Zr3Rh on amorphous HfO2 | ML-r2SCAN meta-GGA (remark: a learned potential made the glass) | unrelaxed work of separation: 3.51 J/m²
Bi2Ga3Al4Mn3 (Pm-3m, no. 221) | ML-r2SCAN meta-GGA | formation energy: 0.00 eV/atom